Estimates, from a fitted model

ML-estimated energy gap [electronvolts]:
Ga1.78Fe0.22S3: 2.46
As6Be2Pd3S20: 1.73
YTlTe2O6 (Pnma): 3.26
CaSrAg2As2 (P-3m1): 0.65
Ba3GeSe8Y2: 2.00
Y9CoBr5O18: 2.90
Zn2NCl0.23Br0.77: 3.12
CsCd4Ga5Se12: 2.28